Estimates for ideal, clean interfaces

YPt2(100)/dysprosium(10-10) was studied in ML-predicted r2SCAN+rVV10, where its separation work equals 3.4 J m-2.
Within ML-predicted r2SCAN+rVV10, RbLaSe2(10-14)/barium fluoride (110) is found to have a separation work of 0.6 J m-2.
TmTl(100)/copper indium sulfide (101) was studied in ML-predicted r2SCAN+rVV10 (remark: this method failed a lab check: work of separation), where its separation work equals 2.8 J m-2.
Within ML-predicted r2SCAN+rVV10, NdGa2(0001)/NbAu2(10-11) is found to have a separation work of 3.1 J m-2.
Within ML-predicted r2SCAN+rVV10, divanadium carbide (110)/gold(100) is found to have a separation work of 4.2 J m-2.
F-43m NbRuSb(110) on Cmcm Gd3NbO7(100) was studied in ML-predicted r2SCAN+rVV10, where its separation work equals 1.6 J m-2.
Within ML-predicted r2SCAN+rVV10, Ru(0001) on CoSi2(111) (fluorite structure) (remark: this method has passed no lab check, and failed one on pairs that react) is found to have an ideal work of separation (W_sep) of 4.6 J m-2.
potassium(110) bonded to Ca-terminated calcium titanate (010) was studied in ML-predicted r2SCAN+rVV10 (remark: this method failed a lab check: a work of adhesion's change between two substrates), where its ideal work of separation (W_sep) equals 0.3 J m-2.